Task: estimate the ML-r2SCAN+rVV10 result for Sr2HfTe4 [Pbam].
Answer: bulk modulus 38.0 GPa

Q: What does ML-r2SCAN and HSE06 give for Na4Ca2SiGeO8 [P213]?
A: The static permittivity is 8.0.